the Al₀.₈₇₅Ga₀.₁₂₅Sb/indium arsenide heterojunction grown on In₀.₅₆₂₅Al₀.₄₃₇₅As(110) was studied in ML-HSE06 + SOC (remark: this method failed a lab check), where its conduction band lineup (InAs measured from Al₀.₈₇₅Ga₀.₁₂₅Sb) equals -0.83 eV.

monoclinic Al₃GaP₄ [P2₁/c] (calculated at 300 K) was studied in ML-r2SCAN meta-GGA, where its isotopically pure κph equals 37 W/(m K).